Estimated by a model fitted to DFT

Formula; Space group; Case; Functional; Result
zinc-blende GaAs; -; Te-on-As substitution adjacent to a single O interstitial; estimated HSE06; binding energy (positive if they attract) (Te_As(+1) + O_i(0) → Te_As–O_i(+1)) 0.05 eV
rhombohedral LaAlO3; R-3c; C on O's site next to Y on Al's site; ML-HSE06; binding energy (positive if they attract) (C_O(+4) + Y_Al(0) → C_O–Y_Al(+4)) 0.64 eV
polar orthorhombic HfO2; -; In on Hf's site next to interstitial O; surrogate HSE06; binding energy (positive if they attract) (In_Hf(-1) + O_i(0) → In_Hf–O_i(-1)) 0.18 eV
wurtzite AlN; -; Be on Al's site next to interstitial Li; ML-HSE06; pair binding energy for a Fermi level at the valence band's top 0.47 eV
wurtzite GaN; -; N_i defect adjacent to the La-on-Ga substitution; surrogate HSE06; energy released by the reaction La_Ga(+1) + N_i(+2) → La_Ga–N_i(+3) 0.42 eV
α-quartz SiO2; -; complex of a Na atom at an interstitial site and interstitial Na; estimated HSE06; fixed-charge binding energy for Na_i(+1) + Na_i(+1) → Na_i–Na_i(+2) -1.08 eV
2H-tungsten(IV) selenide; P6_3/mmc; F substituting for Se neighboring an interstitial vanadium atom; ML-predicted HSE06 hybrid DFT; Eb (positive = bound) for Fermi level in the middle of the gap 0.59 eV
Ge-I; -; C on Ge's site next to Te on Ge's site; ML-HSE06; pair binding energy at total charge 0 0.42 eV
monoclinic Ga2O3; -; 1NN complex of Ge occupying one Ga site with one F atom in an interstitial position; surrogate HSE06; binding energy (positive if they attract) (Ge_Ga(+1) + F_i(-1) → Ge_Ga–F_i(0)) 0.49 eV
3C-SiC; F-43m; In on Si's site next to O on C's site; ML-estimated HSE06; charge-conserving binding energy for In_Si(-1) + O_C(+2) → In_Si–O_C(+1) 2.09 eV
tetragonal SrTiO3; -; Ca-on-Ti substitution and the Sr_Ti substitutional defect side by side; ML-predicted HSE06; binding energy for Ca_Ti(-2) + Sr_Ti(-2) → Ca_Ti–Sr_Ti(-4) -0.29 eV
rutile TiO2; -; Sr atom occupying a Ti site beside F on the O site; ML-HSE06; binding energy (positive if they attract) (between neutral defects) 2.64 eV